Machine-learning estimates, not calculations

With ML-predicted HSE, we obtain for the C$_{N}$–Li$_{i}$ center in 2H-AlN a complex binding energy for neutral pair from neutral constituents (positive = bound) of 4.9 eV.

With surrogate HSE, we obtain for the Al$_{Si}$–V$_{Si}$ center in tetragonal Hf1 O4 Si1 (space group I4$_1$/amd) a complex binding energy for n-type limit, E$_F$ = E$_c$ (positive = bound) of -1.19 eV.

Calculations on the Lu$_{Zn}$–O$_{S}$ center in zinc-blende ZnS with ML-estimated HSE yield a complex binding energy for neutral pair from neutral constituents (positive = bound) of 0.65 eV.

Calculations on the Li$_{i}$–Ni$_{i}$ center in monoclinic ZrO$_2$ (space group P2$_1$/c) with ML-estimated HSE yield a complex binding energy for Li$_{i}^{1+}$ + Ni$_{i}^{2+}$ ⇌ (Li$_{i}$-Ni$_{i}$)$^{3+}$ (positive = bound) of -0.18 eV.

Calculations on Zn on Ga's site next to interstitial Co in zinc-blende GaAs (space group F-43m) with estimated HSE yield a complex binding energy for p-type limit, E$_F$ = E$_v$ (positive = bound) of 0.45 eV.

Calculations on Be on Al's site next to K on Al's site in zinc-blende AlAs (space group F-43m) with surrogate HSE yield a complex binding energy for p-type limit, E$_F$ = E$_v$ (positive = bound) of 0.92 eV.

Calculations on the Mg$_{B}$–V$_{B}$ center in c-BAs with ML-HSE yield a complex binding energy for Mg$_{B}^{1-}$ + V$_{B}^{0}$ + h⁺ ⇌ (Mg$_{B}$-V$_{B}$)$^{0}$ (positive = bound) of 1.18 eV.

With ML-predicted HSE, we obtain for the F$_{O}$–Fe$_{i}$ center in rutile SnO$_2$ a complex binding energy for neutral pair from neutral constituents (positive = bound) of 0.2 eV.